Estimates from a network trained on simulations for materials that may not exist (not first-principles results)

| Formula | Theory | Remark | ΔE_form [eV per atom] |
|---|---|---|---|
| amorphous As53Sr32Ti8Mg7 oxide | ML-r²SCAN | a learned potential made the glass | -2.5 |
| amorphous Al35La29Si22Mg14 oxide | ML-r²SCAN | a learned potential made the glass | -3.3 |
| S-Sb-Si glass (23 at.% Sb and 5 at.% Si, balance S) | ML-r2SCAN+D3 | a learned potential made the glass | -0.2 |
| Ga-As glass (47 at.% As, balance Ga) | ML-r2SCAN+D3 | a learned potential made the glass | -0.4 |
| Ga-S-Ge glass (36 at.% S and 4 at.% Ge, balance Ga) | ML-r2SCAN+D3 | a learned potential made the glass | -0.5 |
| amorphous Ge23Sb22Te55 | ML-r2SCAN+D3 | a learned potential made the glass | 0.0 |
| Se-Sb glass (35 at.% Sb, balance Se) | ML-r2SCAN+D3 | a learned potential made the glass | -0.2 |
| amorphous Sr47Ge34Ti19 oxynitride with 15% N | ML-r²SCAN | a learned potential made the glass | -2.6 |
| SiMgYON glass (28.7 at.% Si, 4 at.% Mg, 3.2 at.% Y, 59.6 at.% O and 4.5 at.% N) | ML-r²SCAN | a learned potential made the glass | -2.8 |
| germanium strontium oxide glass (Ge0.82Sr0.18O1.82) | ML-r²SCAN | a learned potential made the glass | -2.3 |
| amorphous As42Sb11Se33S14 | ML-r2SCAN+D3 | a learned potential made the glass | 0.0 |
| SiTaON glass (22.7 at.% Si, 10.2 at.% Ta, 59.7 at.% O and 7.4 at.% N) | ML-r²SCAN | a learned potential made the glass | -2.7 |
| amorphous Sb oxynitride with 32% N | ML-r²SCAN | a learned potential made the glass | -1.2 |
| amorphous Sb29Te44Se27 | ML-r2SCAN+D3 | a learned potential made the glass | 0.0 |
| amorphous Sr61Si31Ta8 oxynitride with 21% N | ML-r²SCAN | a learned potential made the glass | -2.7 |
| amorphous Sr43Si38Al19 oxide | ML-r²SCAN | a learned potential made the glass | -3.2 |
| SiAlTiON glass (23.7 at.% Si, 9.7 at.% Al, 2.5 at.% Ti, 58.3 at.% O and 5.8 at.% N) | ML-r²SCAN | a learned potential made the glass | -2.8 |
| Te-Sb-Ga glass (26 at.% Sb and 7 at.% Ga, balance Te) | ML-r2SCAN+D3 | a learned potential made the glass | 0.0 |
| amorphous Al55Si45 oxynitride with 7% N | ML-r²SCAN | a learned potential made the glass | -2.9 |
| Te-Sb-Se glass (30 at.% Sb and 15 at.% Se, balance Te) | ML-r2SCAN+D3 | a learned potential made the glass | 0.0 |
| silicon yttrium oxide glass (Si0.79Y0.21O1.895) | ML-r²SCAN | a learned potential made the glass | -3.1 |
| aluminum magnesium lanthanum oxide glass (Mg/(Al+Mg+La) = 0.24, La/(Al+Mg+La) = 0.1) | ML-r²SCAN | a learned potential made the glass | -3.1 |
| silicon magnesium lanthanum oxide glass (Mg/(Si+Mg+La) = 0.31, La/(Si+Mg+La) = 0.23) | ML-r²SCAN | a learned potential made the glass | -3.2 |
| Te-Se-Ge-As-Ga glass (20 at.% Se, 16 at.% Ge, 4 at.% As and 3 at.% Ga, balance Te) | ML-r2SCAN+D3 | a learned potential made the glass | 0.0 |
| Se-Sb-Te-Si glass (22 at.% Sb, 15 at.% Te and 8 at.% Si, balance Se) | ML-r2SCAN+D3 | a learned potential made the glass | -0.2 |
| silicon yttrium strontium oxide glass (Y/(Si+Y+Sr) = 0.34, Sr/(Si+Y+Sr) = 0.03) | ML-r²SCAN | a learned potential made the glass | -3.2 |
| Ge-Sb-S-As-Se glass (22 at.% Sb, 15 at.% S, 11 at.% As and 10 at.% Se, balance Ge) | ML-r2SCAN+D3 | a learned potential made the glass | 0.0 |
| Se-Sb-Te glass (23 at.% Sb and 16 at.% Te, balance Se) | ML-r2SCAN+D3 | a learned potential made the glass | 0.0 |
| SiAlTaON glass (16.7 at.% Si, 12.2 at.% Al, 9.1 at.% Ta, 37.2 at.% O and 24.8 at.% N) | ML-r²SCAN | a learned potential made the glass | -2.1 |
| Ge-Se-Ga-As-Te glass (30 at.% Se, 17 at.% Ga, 15 at.% As and 8 at.% Te, balance Ge) | ML-r2SCAN+D3 | a learned potential made the glass | -0.2 |
| aluminum magnesium lanthanum germanium oxide glass (Mg/(Al+Mg+La+Ge) = 0.32, La/(Al+Mg+La+Ge) = 0.08, Ge/(Al+Mg+La+Ge) = 0.03) | ML-r²SCAN | a learned potential made the glass | -3.1 |
| Te-Ge glass (11 at.% Ge, balance Te) | ML-r2SCAN+D3 | a learned potential made the glass | 0.1 |